Surrogate-model predictions

orthorhombic CoB(001) on top of cubic ThO₂(111) / ML-predicted r2SCAN+rVV10 (remark: this method failed a lab check: work of separation) / work of separation: 1.26 J/m²
cubic Ag₂O(100) on top of cubic RbBr(100) / ML-predicted r2SCAN+rVV10 / work of separation: 0.81 J/m²
tetragonal CoPt(101) on top of trigonal SrMg₂Sb₂(101̄1) / ML-predicted r2SCAN+rVV10 (remark: this method failed a lab check: work of separation) / work of separation: 1.62 J/m²
tetragonal Hf₃Si₂(110) on top of delafossite PtCoO₂(0001) / ML-predicted r2SCAN+rVV10 / work of separation: 7.34 J/m²
cubic LaZn(111) on top of β-Ta₂N(0001) / ML-predicted r2SCAN+rVV10 / work of separation: 3.19 J/m²
Immm Ti3B4(001) on C2/c BiVO4(11-1) / ML-predicted r2SCAN+rVV10 (remark: this method failed a lab check: work of separation) / work of separation: 2.38 J/m²
Im-3m Mo(110) on P6/mmm YGa2(10-11) / ML-predicted r2SCAN+rVV10 / work of separation: 3.31 J/m²
orthorhombic BaAg₂(011) on top of hexagonal WC(101̄1) / ML-predicted r2SCAN+rVV10 / work of separation: 1.79 J/m²
P-6m2 WC(10-10) on Fm-3m Al(111) / ML-predicted r2SCAN+rVV10 / work of separation: 3.62 J/m²
P63/mmc CuScO2(11-20) on P4/nmm PrOBr(001) / ML-predicted r2SCAN+rVV10 / work of separation: 0.39 J/m²
I4/mmm TiGa3(001) on Pm-3m Ti3AlN(100) / ML-predicted r2SCAN+rVV10 / work of separation: 2.86 J/m²
orthorhombic TiGe₂(010) on top of MgCu2-type ScNi₂(111) / ML-predicted r2SCAN+rVV10 / work of separation: 3.52 J/m²